Estimates for ideal, clean interfaces

formula & functional & remark & result \\
\hline
Pb (111)/rutile-structured GeO2 (101) interface & estimated r2SCAN+rVV10 & this method failed a lab check: a work of adhesion's change between two substrates & ideal work of separation (W_sep) 0.68 J/m2 \\
Mg (0001)/CoSi2 (110) interface & estimated r2SCAN+rVV10 & this method has passed no lab check, and failed one on pairs that react & ideal work of separation (W_sep) 2.19 J/m2 \\
tetragonal Co2B (101) covered by tetragonal In (110) & estimated r2SCAN+rVV10 & - & separation work 2.56 J/m2 \\
Pm-3m HfRu(111) on Cmcm Nb2B3(111) & estimated r2SCAN+rVV10 & - & separation work 4.22 J/m2 \\
tetragonal Zr2Ni (101) covered by hexagonal Nd (0001) & estimated r2SCAN+rVV10 & - & separation work 2.66 J/m2 \\
cubic Mo (100) covered by orthorhombic TaB (010) & estimated r2SCAN+rVV10 & - & separation work 7.98 J/m2 \\
hexagonal Ti2AlN (0001) covered by cubic Th (111) & estimated r2SCAN+rVV10 & - & separation work 3.23 J/m2 \\
Pt (001)/LaGaO3 (100) interface & estimated r2SCAN+rVV10 & this method failed a lab check: a work of adhesion's change between two substrates & ideal work of separation (W_sep) 1.8 J/m2 \\
tetragonal TiSb2 (101) covered by hexagonal Co (0001) & estimated r2SCAN+rVV10 & - & separation work 2.87 J/m2 \\
tetragonal MoSi2 (110) covered by cubic ZrRu (110) & estimated r2SCAN+rVV10 & - & separation work 4.06 J/m2 \\
cubic MgAu (110) covered by hexagonal Ru (0001) & estimated r2SCAN+rVV10 & - & separation work 3.04 J/m2 \\
tetragonal La2O2Te (103) covered by cubic TaRuSb (110) & estimated r2SCAN+rVV10 & - & separation work 1.43 J/m2 \\